Formula	Theory	Valence-band edge of the film above that of the substrate [eV]
cubic ZrO₂ (110)/hexagonal LaBr₃ (10-11) stack	ML-r2SCAN+rVV10 with HSE06 band edges	0.27